Surrogate-model predictions

cubic Laves phase MgCu2 (111) deposited on face-centered cubic Rh (111)
functional: ML-predicted r2SCAN+rVV10
work per unit area to separate the interface into two free surfaces: 4 J/m²

orthorhombic SrCaSn (001) deposited on hexagonal MoSe2 (0001)
functional: ML-predicted r2SCAN+rVV10
work per unit area to separate the interface into two free surfaces: 0.6 J/m²

LiTaO3 (11−20) (lithium niobate structure) with a La (001) overlayer
functional: ML-predicted r2SCAN+rVV10
remark: this method failed a lab check: a work of adhesion's change between two substrates
reversible work per unit area to separate the interface into two free surfaces: 1.7 J/m²

Fm-3m Co2MnSn(100) on P-6m2 TaN(10-10)
functional: ML-predicted r2SCAN+rVV10
work per unit area to separate the interface into two free surfaces: 3.7 J/m²

spinel ZnCr2O4 (100) deposited on tetragonal AlInP2 (001) [zincblende (100)]
functional: ML-predicted r2SCAN+rVV10
work per unit area to separate the interface into two free surfaces: 2.2 J/m²

trigonal Tm2O2S (01-11) deposited on orthorhombic TlF3 (010)
functional: ML-predicted r2SCAN+rVV10
work per unit area to separate the interface into two free surfaces: 1.3 J/m²

WC-terminated W2C (110) (ζ-Fe2N structure) with a Cr (110) overlayer
functional: ML-predicted r2SCAN+rVV10
remark: this method has passed no lab check, and failed one on pairs that react
reversible work per unit area to separate the interface into two free surfaces: 4.5 J/m²

D019 Ti3Al (0001) deposited on Cu3Au-type HfIr3 (111)
functional: ML-predicted r2SCAN+rVV10
work per unit area to separate the interface into two free surfaces: 5.8 J/m²

B2 HoHg (100) deposited on trigonal Ti6O (0001)
functional: ML-predicted r2SCAN+rVV10
work per unit area to separate the interface into two free surfaces: 3.2 J/m²

CuZn(110) on Ta2O5(100) (B-type pentoxide structure)
functional: ML-predicted r2SCAN+rVV10
remark: this method failed a lab check: a work of adhesion's change between two substrates
reversible work per unit area to separate the interface into two free surfaces: 0.8 J/m²

Fd-3m LuIr2(100) on Fm-3m Cs2TeCl6(100)
functional: ML-predicted r2SCAN+rVV10
remark: this method failed a lab check: work of separation
work per unit area to separate the interface into two free surfaces: 0.5 J/m²

FeB-type TiB (101) deposited on cubic Cs2SnCl6 (111)
functional: ML-predicted r2SCAN+rVV10
remark: this method failed a lab check: work of separation
work per unit area to separate the interface into two free surfaces: 2.3 J/m²